Properties predicted by machine learning for known or invented materials (not simulated directly):

Formula	Space group	System	Functional	Ionization energy [eV]
MnRh2Te4	Fd-3m, no. 227	(311) face	ML-r²SCAN	4.87
LiY2O2N	R3m, no. 160	(11-20) face	ML-r²SCAN	3.46
Sr6CdHf(AlS3)6	R-3, no. 148	(11-20) face	ML-r²SCAN	4.67
MgRuSbO6	P42nm, no. 102	(110) face	ML-r²SCAN	6.94
zinc sulfide (ZnS)	Fm-3m, no. 225	(111) face	ML-r²SCAN	6.12
BiGeSe2Br	C2/m, no. 12	(001) face	ML-r2SCAN+rVV10	5.67
BaCdTi2O6	P4/mmm	(110) surface	ML-r²SCAN	6.26
ordered Hg0.75Cd0.25O	C2, no. 5	(10-1) face	ML-r2SCAN+rVV10	5.85